Estimates, from a fitted model

For each compound: ML-estimated thermal conductivity [W m⁻¹ K⁻¹]; ML-estimated melting point [K]
In2BaS6Ge: 0.82 1300
SrAs2Ge2: 2.74 1200
MgAg2SnSe4: 0.67 1100
La2Sc2Na2Sn4O15: 2.40 2000
ZrCdS3: 1.72 1400
MnHf2O5: 4.61 2300
germanium carbide: 536 2000
Fe2Si0.95Ge0.05O4: 2.83 1600
Sr(HO)2: 8.1 1000
Mg2Si2As3P: 8.8 1400
HfSe (P4/nmm): 11.6 2300
Zn0.95Ni0.05O: 17.9 2000
AlGeTe3: 1.05 900
Na5AlSi2: 1.44 940
Ba4GdB3O10: 1.52 1800
CeCo4Sb12: 2.86 1200